Surrogate-model predictions

Compound & Space group & Case & Method & Remark & Result \\
\hline
beta-Ga2O3 & - & Mo-Se pair (MoGa–SeO) & ML-HSE06 hybrid DFT & - & pairing energy (positive = bound) for neutral defects 0.16 eV \\
2H-WS2 & - & Se-Sn pair (SeS–SnW) & estimated HSE06 hybrid DFT & shallow levels aren't counted & transition level ε(-1/-2) measured down from the CBM 0.93 eV \\
wurtzite GaN & P63mc & W on Ga's site next to interstitial Cr & ML-estimated HSE06 hybrid DFT & - & pairing energy (positive = bound) for (W_Ga-Cr_i) (q = 0) formed from W_Ga (q = 0) + Cr_i (q = 0) 1.38 eV \\
monoclinic ZrO2 & P21/c & Sb on Zr's site next to Ti on Zr's site & estimated HSE06 hybrid DFT & shallow levels aren't counted & transition level ε(-1/-2) measured from the VBM 3.92 eV \\
wurtzite AlN & - & Co-Cr pair (Co_i–Cr_i) & ML-estimated HSE06 hybrid DFT & shallow levels aren't counted & transition level ε(+5/+4) measured from the VBM 0 eV \\
wurtzite ZnO & P63mc & Cl on O's site next to Se on O's site & ML-estimated HSE06 hybrid DFT & - & pairing energy (positive = bound) for (Cl_O-Se_O) (q = +1) formed from Cl_O (q = +1) + Se_O (q = 0) -0.04 eV \\
4H-SiC & P6_3mc & Au-S pair (AuC–SC) & estimated HSE06 hybrid DFT & - & pairing energy (positive = bound) for Fermi level in the middle of the gap 1.21 eV \\
MgO & Fm-3m & Al on Mg's site next to Sb on Mg's site & ML-HSE06 hybrid DFT & - & pairing energy (positive = bound) for (Al_Mg-Sb_Mg) (q = +3) formed from Al_Mg (q = +1) + Sb_Mg (q = +2) -0.64 eV \\
zircon-type HfSiO4 & - & Mn-Y pair (MnSi–YHf) & ML-HSE06 hybrid DFT & - & pairing energy (positive = bound) for Fermi level in the middle of the gap -0.18 eV \\
Ge-I & - & Bi-vacancy pair (BiGe–VGe) & surrogate HSE06 hybrid DFT & shallow levels aren't counted & transition level ε(0/-1) measured down from the CBM 0.57 eV \\
bixbyite In2O3 & Ia-3 & Si on In's site next to interstitial C & surrogate HSE06 hybrid DFT & - & pairing energy (positive = bound) for neutral defects 1.61 eV \\
zinc-blende Si0.5Ge0.5 & - & Ga-Pd pair (GaSi–PdSi), an ordered alloy & ML-estimated HSE06 hybrid DFT & shallow levels aren't counted & transition level ε(-1/-2) measured from the VBM 0.76 eV \\
rutile SnO2 & - & Ta-Li pair (Ta_Sn–Li_i) & ML-estimated HSE06 hybrid DFT & - & pairing energy (positive = bound) for (Ta_Sn-Li_i) (q = +2) formed from Ta_Sn (q = +1) + Li_i (q = +1) -0.31 eV \\
α-quartz GeO2 & P3121 & Al on Ge's site next to Sr on Ge's site & ML-estimated HSE06 hybrid DFT & - & pairing energy (positive = bound) for (Al_Ge-Sr_Ge) (q = -2) formed from Al_Ge (q = -1) + Sr_Ge (q = -1) 0.11 eV \\
baddeleyite-type HfO2 & - & F-Nb pair (FO–NbHf) & estimated HSE06 hybrid DFT & - & pairing energy (positive = bound) for (F_O-Nb_Hf) (q = +2) formed from F_O (q = +1) + Nb_Hf (q = +1) -0.31 eV \\
beta-Si3N4 & - & Na-S pair (NaSi–SN) & estimated HSE06 hybrid DFT & shallow levels aren't counted & transition level ε(+2/+1) measured from the VBM 0.06 eV \\
rutile (TiO2) & - & Ge-In pair (GeTi–InTi) & surrogate HSE06 hybrid DFT & shallow levels aren't counted & transition level ε(0/-1) measured from the VBM 0.36 eV \\
monoclinic ordered Hf0.5Zr0.5O2 & Pc & La-Na pair (LaZr–NaZr), an ordered alloy & ML-HSE06 hybrid DFT & shallow levels aren't counted & transition level ε(-2/-4) measured from the VBM 1.87 eV \\
cubic Sc2O3 & Ia-3 & B on Sc's site next to Ba on Sc's site & estimated HSE06 hybrid DFT & - & pairing energy (positive = bound) for (B_Sc-Ba_Sc) (q = +2) formed from B_Sc (q = +1) + Ba_Sc (q = +1) 1.3 eV \\
molybdenite (MoS2) & P6_3/mmc & Ca-Cl pair (CaMo–ClS) & surrogate HSE06 hybrid DFT & - & pairing energy (positive = bound) for (Ca_Mo-Cl_S) (q = -1) formed from Ca_Mo (q = -2) + Cl_S (q = +1) 1.53 eV \\
theta-Al2O3 & C2/m & O on Al's site next to Sc on Al's site & surrogate HSE06 hybrid DFT & shallow levels aren't counted & transition level ε(+2/+1) measured from the VBM 0.62 eV \\
cubic Y2O3 & Ia-3 & Fe on Y's site next to Ge on Y's site & ML-HSE06 hybrid DFT & - & pairing energy (positive = bound) for (Fe_Y-Ge_Y) (q = -4) formed from Fe_Y (q = -1) + Ge_Y (q = -3) -0.21 eV \\
cubic ZnS & F-43m & Al diffusing interstitially, zinc-blende, charge state +3 & ML-estimated HSE06 hybrid DFT & - & migration barrier 1.61 eV \\
cubic BN & - & Be-K pair (Be_B–K_i) & ML-predicted HSE06 hybrid DFT & - & pairing energy (positive = bound) for Fermi level at the conduction band minimum 1.13 eV \\